Surrogate-model predictions

With ML-estimated HSE06, we obtain for Ca_{Ga}–Y_{In} in monoclinic InGaZnO₄ in #10 (an ordered alloy) (remark: shallow levels aren't counted) a (0/+) charge transition level below the CBM of 2.73 eV.
With ML-predicted HSE06, we obtain for Bi_{C}–S_{C} in cubic diamond (C) (remark: shallow levels aren't counted) a (-/0) charge transition level below the CBM of 1.26 eV.